Approximate values from a learned model for materials that may not exist (not first-principles results):

Calculations on Te on F's site in BaCsTeF [Cmme] with ML-DFT-HSE06 (remark: further charges may be stable) yield a (0/-) defect level above the top of the valence band of 1.11 eV.

With ML-DFT-r2SCAN, we obtain for La in Al at 650 K a ΔG_seg (bulk → GB) of -1.80 eV.

Calculations on amorphous Y oxynitride with 32% N with ML-DFT-r2SCAN (remark: a learned potential made the glass) yield an estimated bandgap with tail states of 2.51 eV.

Calculations on tetragonal LaYAl2Co4 [P4/mmm, #123] with ML-DFT-r2SCAN yield an elastic shear modulus of 45.0 GPa.

With ML-DFT-HSE06, we obtain for orthorhombic LaSr2IrTe6 [Cmc21, #36] an estimated band gap of 0.14 eV.

With ML-HSE06 with spin–orbit coupling, we obtain for the HgCdS (Hg content 50%)/In0.875Al0.125As0.6875P0.3125 heterojunction (substrate: Zn0.375Mg0.625Se(001)) (remark: this method failed a lab check) a valence-band edge of Hg0.5Cd0.5S above that of In0.875Al0.125As0.6875P0.3125 of -0.83 eV.

With ML-r2SCAN+rVV10, we obtain for the (10-14) surface of rhombohedral Cs2BaP2O6 [R-3m, #166] a surface energy of 0.55 J/m².

Calculations on a-(SiO2)0.658(B2O3)0.208(Al2O3)0.134 with ML-r2SCAN+rVV10 (remark: a learned potential made the glass) yield a density ρ of 2.18 g/cm^3.

Calculations on YIn3 on SiGe(110) with ML-r2SCAN with HSE06 band edges (remark: this method failed a lab check) yield a Φ_Bn of 0.64 eV.

With ML-DFT-r2SCAN, we obtain for a-(SiO2)0.533(MgO)0.356(Ta2O5)0.111 (remark: a learned potential made the glass) an E_form of -2.93 eV per atom.

With ML-DFT-r2SCAN, we obtain for cubic LiTi13 [Fm-3c, #226] an elastic shear modulus of 37.6 GPa.

With ML-r2SCAN with HSE06 band edges, we obtain for Si vacancy in SiIrS [P21] (remark: further charges may be stable) a (0/-) defect level above the top of the valence band of 0.86 eV.

Calculations on tetragonal LaRhGa4Ge2 [P4/mmm, #123] with ML-r2SCAN+rVV10 yield a bulk modulus K of 94 GPa.

With ML-r2SCAN with HSE06 band edges, we obtain for the V_Sb defect in rhombohedral K4Y3SbSe8 [R-3m, #166] (growth conditions giving the lowest defect formation energy) (remark: further charges may be stable) a defect formation energy at mid-gap of 0.47 eV.

Calculations on the Zr2Si/InAlP2 (001) metal-semiconductor junction with ML-DFT-r2SCAN yield an interfacial energy of -0.11 J/m².

Calculations on orthorhombic Ra2MnTeO6 [C2221, #20] (300 K) with ML-r2SCAN+U yield a lattice thermal conductivity without isotope scattering of 2.25 W/(m·K).

With ML-r2SCAN+rVV10 with HSE06 band edges, we obtain for rhombohedral GeTe (11-20) on a ScAlN2 (010) [wurtzite (10-10)] substrate a valence-band edge of GeTe above that of ScAlN2 of 2.26 eV.

With ML-r2SCAN+rVV10, we obtain for monoclinic K2RbPCl6 [Cm, #8] an E_f of -1.69 eV per atom.

Calculations on monoclinic C15H10CsNO4 [P21, #4] with ML-r2SCAN+rVV10 yield an elastic shear modulus of 5.5 GPa.

With ML-DFT-r2SCAN, we obtain for the (0001) surface of rhombohedral ScAu6Zn8 [R-3, #148] an electron work function of 4.40 eV.

Calculations on a Hf3Al/a-ZrO2 stack with ML-DFT-r2SCAN (remark: a learned potential made the glass; this method failed a lab check) yield an eWF of 3.71 eV.

Calculations on monolayer α-In2Se3 (octahedral In down) on Ru(10-10) with ML-r2SCAN+rVV10 with HSE06 band edges (remark: this method failed a lab check) yield a Φ_Bn of -0.04 eV.

Calculations on Pt with F in solid solution (400 K) with ML-DFT-r2SCAN yield a ΔG_seg (bulk → GB) of -0.70 eV.

With ML-DFT-r2SCAN, we obtain for the (20-1) surface of Ti2Ta3Nb2 [C2/m] a surface energy of 2.35 J/m².